ML estimates for real and hypothetical materials.

| Compound | Space group | Theory | λ at the reflectance dip [nm] |
|---|---|---|---|
| Ba₂HfMgPdSn | Amm2 | ML-r2SCAN | 498 |
| MgRu₂Si₂ | P4/mbm | ML-r2SCAN | 479 |
| AgPd₂Sc₃Ti₃ | P-62m | ML-r2SCAN | 426 |
| Mn₂Rh₇ScSiTe₂ | P4/mmm | ML-r2SCAN | 512 |
| Cu₃Ga₇InZn₂ | Pbcn | ML-r2SCAN | 611 |
| CoGaNbNi | F-43m | ML-r2SCAN | 569 |
| Cd3Rh2Ag | P4/mmm | ML-r2SCAN | 444 |
| Ir₅Mo₂Nb | Pmmm | ML-r2SCAN | 602 |
| La2MgScIrPd2 | P4/mmm | ML-r2SCAN | 453 |
| AlBi₃Ni₃PTi₅ | Pmm2 | ML-r²SCAN+rVV10 | 508 |
| U5Pt2 | I4/mmm | ML-r2SCAN | 492 |
| C₂N₇Sc₆Ti₃ | P3m1 | ML-r2SCAN | 634 |
| Hf₄ScY | Immm | ML-r2SCAN | 640 |
| ScMgAgTi | F-43m | ML-r2SCAN | 472 |
| Al₄InPdSi₂ | P4/mmm | ML-r2SCAN | 546 |
| Nb₂Te₅ | Cmcm | ML-r²SCAN+rVV10 | 557 |